A fitted model's guesses for possibly hypothetical materials.

We ran ML-HSE06 + SOC on the junction between In₀.₁₂₅Al₀.₈₁₂₅Ga₀.₀₆₂₅P and Al₀.₃₁₂₅Ga₀.₆₈₇₅As₀.₅P₀.₅, pseudomorphic on GaP(001) (remark: this method failed a lab check) and found that its conduction band lineup (second layer measured from the first layer) is 0.34 eV.
When rhombohedral intermetallic Ta₂Fe₃Co (R3̄m) is calculated with ML-r2SCAN meta-GGA, the unscreened plasma frequency is 3.06 eV.
When rhombohedral SnSb₂Te₄ (R3̄m) is calculated with ML-HSE06 + SOC, the electron effective mass m* is 0.154 mₑ.
When LaZn₅/AlGaN₂ (0001̄) is calculated with ML-r²SCAN with HSE06 band edges (remark: this method failed a lab check), the barrier height Φ_Bn is 2.14 eV.
When Fm-3m Ag(100) on P21/c Sr2B2O5(001) is calculated with ML-r²SCAN+rVV10 with HSE06 band edges (remark: this method failed a lab check), the barrier height Φ_Bn is 2.57 eV.
When the (001) surface of C15H17NO3 (P21) is calculated with ML-r2SCAN meta-GGA, the surface formation energy is 0.05 J/m^2.
When the junction between indium phosphide and germanium, pseudomorphic on Al₀.₄₃₇₅Ga₀.₅₆₂₅P(001) is calculated with ML-HSE06 + SOC (remark: this method failed a lab check), the conduction band lineup (second layer measured from the first layer) is 0.19 eV.
We ran ML-r²SCAN with HSE06's shift on a-TiO₂–TeO₂–Sc₂O₃ (65.6 mol% TiO₂, 28.6 mol% TeO₂, 5.8 mol% Sc₂O₃) (remark: a learned potential made the glass; this method failed a lab check) and found that its estimated optical band gap E_g from the Tauc plot is 3.76 eV.
When Cs2Li2ZnBi2F12 (Fm-3m) is calculated with ML-r2SCAN meta-GGA, the m_h is 4.1 mₑ.
When the (01-11) surface of Sc4Cu7Be (P-3m1) is calculated with ML-r2SCAN meta-GGA, the surface formation energy is 1.60 J/m^2.
We ran ML-r²SCAN+rVV10 with HSE06 band edges on Pmc21 ScAlN2(010) [wurtzite (10-10)] on I222 Ag2BaSnSe4(001) and found that its valence band lineup (film measured from the substrate) is -1.46 eV.
When tetragonal intermetallic VCrCoPt (P4̄2m) is calculated with ML-r2SCAN meta-GGA, the incompressibility is 169 GPa.
When tetragonal intermetallic Li₃Mn₃CdIr (I4₁/amd) is calculated with ML-r²SCAN+rVV10, the shear modulus is 34.5 GPa.
We ran ML-r²SCAN with hybrid band edges on the 4H-SiC/amorphous B₀.₈In₀.₂O₁.₄ interface (remark: a learned potential made the glass; this method failed a lab check) and found that its electron tunneling barrier is 0.71 eV.
When the orthorhombic antimony trisulfide (100)/cubic carbon (111) interface, lattice match 4 is calculated with ML-r²SCAN+rVV10 with HSE06 band edges, the valence band lineup (film measured from the substrate) is 0.67 eV.
We ran ML-r²SCAN with HSE06's shift on amorphous Ge27Sb24Te49 (remark: a learned potential made the glass; this method failed a lab check) and found that its estimated optical band gap E_g from the Tauc plot is 0.45 eV.